CuRhZrS₄ (P4₁22), neutral Rh vacancy (VRh), Rh-rich
functional: ML-r²SCAN
E_f: 3.3 eV

SrZn2Pd2 (I4/mmm), neutral Zn vacancy, Zn-rich
functional: ML-r²SCAN
E_f: 1.2 eV